Crystal	Space group	Case	Functional	Remark	Result
YCaNb4	F-43m	-	ML-hybrid DFT (HSE06)	-	predicted band gap 0.00 eV
Y4Ti6Al18Co7Ir4	Pm	-	ML-DFT (r2SCAN)	-	E_form -0.64 eV per atom
W52Cr40Y8 glass (at.%)	-	-	ML-DFT (r2SCAN)	a learned potential made the glass	density ρ 13.17 g/cm3
Sn	Im-3m	tungsten dissolved at low concentration	ML-DFT (r2SCAN)	-	solution energy relative to the elemental solute 3.03 eV
crystalline Hf3NbN4/Al2O3 stack	-	-	ML-DFT (r2SCAN)	a learned potential made the glass; this method failed a lab check	WF_eff 4.99 eV
B4As2O9	P3	-	ML-DFT (r2SCAN)	-	average electron effective mass 2.05 m_e
ZnCdSe (Zn fraction 0.4375)–GaAsSb (Sb fraction 0.4375) heterointerface grown on InP0.9375Sb0.0625(110)	-	-	ML-HSE06 with spin–orbit coupling	this method failed a lab check	conduction-band offset (second layer minus the first layer) 0.15 eV
face-centered cubic Rh(111)/monoclinic TaAs2(20-1)	-	-	ML-r2SCAN+rVV10	this method failed a lab check	ideal work of separation (W_sep) 3.51 J m-2
NbS3	P-1	interstitial H, in the growth that favours it most	ML-r2SCAN+rVV10 with HSE06 band edges	further charges may be stable	formation energy for EF in the middle of the band gap 1.37 eV
amorphous HfO2–B2O3–TiO2–La2O3 (61.4 mol% HfO2, 12.7 mol% B2O3, 18.1 mol% TiO2, 7.8 mol% La2O3)	-	-	ML-r2SCAN+rVV10	a learned potential made the glass	Young's modulus (Y) 113 GPa
amorphous Sc12Se70Te18	-	-	ML-hybrid DFT (HSE06)	a learned potential made the glass	predicted gap without tail states 1.72 eV
Sr2PrInTe5	Cmc2_1	-	ML-hybrid DFT (HSE06)	4f levels left out	predicted band gap 1.38 eV
Zn3Ti4Mo3O20	P2/c	-	ML-hybrid DFT (HSE06)	-	predicted band gap 3.62 eV
X1 phase Y2SiO5	-	Zr atom occupying an Y lattice site (ZrY)	ML-hybrid DFT (HSE06)	further charges may be stable	(-/0) acceptor level above the valence band 5.92 eV
Ti4SnC2P	P-6m2	(30-31) slab	ML-DFT (r2SCAN)	-	work function φ 3.85 eV
LiHf14SnO32	P1	-	ML-hybrid DFT (HSE06)	-	predicted band gap 1.50 eV
crystalline VW on amorphous ZrO2 with 4.5 O/nm² between them	-	-	ML-DFT (r2SCAN)	a learned potential made the glass; this method failed a lab check	WF_eff 4.01 eV
interface between ZrVSi and AlGaN2(0001)	-	-	ML-DFT (r2SCAN)	-	energy per unit interface area 0.45 J m-2
Ba2TeSe	P4/mmm	-	ML-r2SCAN+rVV10	-	predicted band gap 2.04 eV
amorphous In78P22 oxynitride with 23% N	-	-	ML-DFT (r2SCAN)	a learned potential made the glass	low-frequency dielectric constant 16.3
interface between Hf2Ga3 and β-Ga2O3(-201)	-	-	ML-r2SCAN with HSE06 band edges	this method failed a lab check	φBn -0.19 eV
Y2Hf2Al3Co	P3m1	-	ML-DFT (r2SCAN)	-	predicted band gap 0.00 eV
HfW2O2Se4	P2_1	-	ML-hybrid DFT (HSE06)	-	predicted band gap 1.56 eV
P-3m1 PtSe2(0001) on R-3c Al2O3(01-12)	-	-	ML-r2SCAN+rVV10 with HSE06 band edges	this method failed a lab check	φBn 4.98 eV